{"formula": "amorphous SiO2/HfO2 with a mixed-oxide dipole layer (50% Ta, 50% Li, 3.6×10¹⁴ cations/cm²)", "xc": "ML-r2SCAN", "remark": "a learned potential made the glass; this method failed a lab check; the HfO2 is largely crystalline", "threshold-voltage change (ΔVTH) [V]": -0.643}
{"formula": "amorphous SiO2-Y2O3-Al2O3 (molar ratio 71:16.1:12.9)", "xc": "ML-r2SCAN", "remark": "a learned potential made the glass", "energy of formation per atom [eV/atom]": -3.18}
{"formula": "Si0.46875Ge0.53125/Si0.3125Ge0.6875 on Si0.5Ge0.5(110)", "xc": "ML-HSE06 + SOC", "remark": "this method failed a lab check", "band offset CBM(Si0.3125Ge0.6875) − CBM(Si0.46875Ge0.53125) [eV]": 0.06}
{"formula": "HfSnS3", "sg": "Pnma", "case": "Ir on Hf's site, in the growth that favours it most", "xc": "ML-r2SCAN+rVV10 with HSE06 band edges", "remark": "further charges may be stable", "midgap formation energy [eV]": 1.29}
{"formula": "calcium chromium nitride (Ca2CrN3)", "sg": "P-1", "case": "O-on-N substitution", "xc": "ML-r2SCAN with HSE06 band edges", "remark": "further charges may be stable", "(1+/0) thermodynamic transition level above the valence band edge [eV]": 1.19}
{"formula": "tantalum tungsten selenide (Ta3WSe2)", "sg": "P4mm", "case": "(001) facet", "xc": "ML-r2SCAN", "vacuum work function [eV]": 3.91}
{"formula": "manganese zinc gallium phosphide (MnZn2Ga2P4)", "sg": "R3m", "xc": "ML-r2SCAN+rVV10", "G [GPa]": 40.3}
{"formula": "InAlAs (In fraction 0.5625)/In0.1875Al0.8125As0.375Sb0.625 interface (substrate: InP(001))", "xc": "ML-HSE06 + SOC", "remark": "this method failed a lab check", "band offset VBM(In0.5625Al0.4375As) − VBM(In0.1875Al0.8125As0.375Sb0.625) [eV]": -0.52}
{"formula": "WSi2 (110)–1L TiS3 interface", "xc": "ML-r2SCAN+rVV10 with HSE06 band edges", "remark": "this method failed a lab check", "n-type barrier height [eV]": 0.14}
{"formula": "ordered In0.25Al0.75P", "sg": "P-43m", "case": "P-on-Al antisite defect", "xc": "ML-HSE06", "remark": "further charges may be stable", "(1+/0) thermodynamic transition level above the valence band edge [eV]": 1.53}
{"formula": "ordered Ba0.5Sr0.5ZnP2O7", "sg": "R3m", "case": "at 300 K", "xc": "ML-r2SCAN", "lattice thermal conductivity without isotope scattering [W m-1 K-1]": 1.45}
{"formula": "Zn9PtAu2", "sg": "P4/mmm", "xc": "ML-r2SCAN", "plasma frequency [eV]": 7.84}
{"formula": "amorphous Si0.48H0.52 (2.288 g/cc)", "xc": "ML-r2SCAN+rVV10", "remark": "a learned potential made the glass", "Young's modulus of elasticity [GPa]": 97}
{"formula": "In (101) deposited on LiNbO3 (11−20) (lithium niobate structure)", "xc": "ML-r2SCAN+rVV10", "remark": "this method failed a lab check", "interface separation energy [J/m2]": 0.46}
{"formula": "V3Si on a CdS (000-1) substrate", "xc": "ML-r2SCAN", "interface energy [J/m2]": 0.18}
{"formula": "NiPO4", "sg": "Amm2", "xc": "ML-r2SCAN+U", "B0 [GPa]": 54}